Surrogate-model predictions for real and hypothetical materials.

Task: estimate the ML-DFT-HSE06 result for interstitial Pd (Pd(i)) in WPbTeO5F2 [No. 14] (remark: further charges may be stable).
Answer: (+/0) CTL above the VBM 2.58 eV

Task: estimate the ML-r2SCAN+rVV10 with HSE06 band edges result for monolayer PbI2 on Pd(111) (remark: this method failed a lab check).
Answer: Schottky barrier to the conduction band 0.66 eV

Task: estimate the ML-HSE06 + SOC result for Al0.125Ga0.875Sb/In0.125Al0.875As0.8125Sb0.1875 on InP(110) (remark: this method failed a lab check).
Answer: conduction-band offset (second layer minus the first layer) 0.14 eV

Q: What does ML-DFT-r2SCAN give for InRe3N6 [P31]?
A: The lattice contribution to the thermal conductivity at 300 K (directional average, single isotope per element, r2SCAN + BTE) is 17.7 W/(m K).